Values estimated by a neural network for materials that may not exist (not simulated directly)

amorphous Zn–Sr–Nb–Hf–O (25.2 at.% Zn, 10.6 at.% Sr, 6.6 at.% Nb, 1.8 at.% Hf and 55.8 at.% O)
functional: ML-r2SCAN with HSE06's shift
remark: a learned potential made the glass; this method failed a lab check
predicted Tauc gap energy E_T: 3.73 eV

Ac3La3Bi2S6 (space group #161)
functional: ML-r2SCAN+rVV10
CBM effective mass: 0.55 m0

amorphous Al–Ti–O (23.9 at.% Al, 13.4 at.% Ti and 62.7 at.% O)
functional: ML-r2SCAN+rVV10
remark: a learned potential made the glass
material density: 3.50 g/cc

MgCa2Au2Ge2 (space group #71)
functional: ML-DFT (r2SCAN)
intraband plasma frequency: 3.70 eV

amorphous SbTeSe (atomic ratio Sb:Te:Se = 12:60:28)
functional: ML-r2SCAN+rVV10
remark: a learned potential made the glass
elastic modulus: 18.8 GPa

Pnma SrHfO3(010) on a P63/mmc InSe(0001) substrate
functional: ML-r2SCAN+rVV10 with HSE06 band edges
VBO (film − the substrate): -0.90 eV

amorphous AlSbTeSe (atomic ratio Al:Sb:Te:Se = 25:26:45:4)
functional: ML-r2SCAN+rVV10
remark: a learned potential made the glass
elastic modulus: 28.2 GPa

Ba2Zn6Ge3 (space group #7)
functional: ML-DFT (r2SCAN)
shear elastic modulus: 35.4 GPa

Eu(OH)I (space group #12), H and Eu on each other's sites, charge: 0
functional: ML-DFT (r2SCAN)
close anti-site pair energy: 3.02 eV

amorphous Si–Al–Y–O–N (25 at.% Si, 10.2 at.% Al, 5.7 at.% Y, 29.5 at.% O and 29.5 at.% N)
functional: ML-r2SCAN+rVV10
remark: a learned potential made the glass
formation energy E_f: -2.16 eV per atom

KTlI2 (space group #26)
functional: ML-DFT (r2SCAN)
CBM effective mass: 0.51 m0

amorphous Hf59Pt19Cu18Sr4
functional: ML-DFT (r2SCAN)
remark: a learned potential made the glass; the modulus is about 15% above a fully relaxed glass's
elastic modulus: 88 GPa

Im-3m K(110) on Cmc21 Si2N2O(110)
functional: ML-r2SCAN+rVV10 with HSE06 band edges
remark: this method failed a lab check
Schottky barrier to the conduction band: 3.09 eV

GaN(000-1)–Lu5Si3 interface
functional: ML-DFT (r2SCAN)
interfacial energy per unit area (γ_int): -0.23 J/m²

KAlS2O8 (space group #164)
functional: ML-DFT (r2SCAN)
static ε_r: 5.67

amorphous SiO2/HfO2 stack with an oxide layer whose cations are 75% tungsten and 25% barium
functional: ML-DFT (r2SCAN)
remark: a learned potential made the glass; this method failed a lab check; the HfO2 is largely crystalline
ΔV_T: -0.631 V

Ni2WO6 (space group #60), neutral vacant tungsten site (Va_W), W-rich
functional: ML-r2SCAN+U
formation energy E_f: 12.57 eV

zircon-type YbAsO4, (100)-oriented surface, from the bulk band edges
functional: ML-DFT (r2SCAN)
ionization potential: 7.91 eV

K3HfNiCl8 (space group #160)
functional: ML-r2SCAN+U+rVV10
predicted VBM–CBM gap: 0.91 eV

Cmcm ScGe2(010)/Im-3m W(100)
functional: ML-r2SCAN+rVV10
remark: this method failed a lab check
work of separation: 4.75 J/m²

MgFe2Ir2 (space group P4/nmm)
functional: ML-DFT (r2SCAN)
predicted VBM–CBM gap: 0.00 eV

Np7AgK16O32 (space group #3)
functional: ML-r2SCAN+U
predicted VBM–CBM gap: 1.04 eV

Na2HgGeO4 (space group #31), (010)-oriented surface
functional: ML-RPBE
RPBE adsorption energy of OH: 1.88 eV

ordered HfZnCuIn0.5Al0.5 (space group #115)
functional: ML-DFT (r2SCAN)
shear elastic modulus: 60 GPa

LiPrTh2N4 (space group #2)
functional: ML-DFT (r2SCAN)
CBM effective mass: 0.58 m0

B0.8P0.2O1.7/4H-SiC interface
functional: ML-r2SCAN with hybrid band edges
remark: a learned potential made the glass; this method failed a lab check
conduction-edge offset (insulator relative to the semiconductor): 4.18 eV

Al(111)/Sr-ended SrZrO3(101) (orthorhombic perovskite type)
functional: ML-r2SCAN+rVV10 with HSE06 band edges
Schottky barrier to the conduction band: 0.88 eV

CaAg2HfO4 (space group P42/nnm), (111) surface, from the bulk band edges
functional: ML-DFT (r2SCAN)
ionization potential: 4.94 eV

amorphous TiBTeSe (atomic ratio Ti:B:Te:Se = 25:15:42:18)
functional: ML-r2SCAN+rVV10
remark: a learned potential made the glass
material density: 4.78 g/cc

Fm-3m Ir(111)/R-3 Ba2BiSbO6(10-14)
functional: ML-r2SCAN+rVV10
remark: this method failed a lab check
work of separation: 1.59 J/m²

TeSO4 (space group Cc), (001) surface
functional: ML-r2SCAN+rVV10
surface formation energy: 0.42 J/m²

film of C2/m CuAl(001) on R-3m Ba2PCl(10-14)
functional: ML-r2SCAN+rVV10 with HSE06 band edges
remark: this method failed a lab check
Schottky barrier to the conduction band: 0.52 eV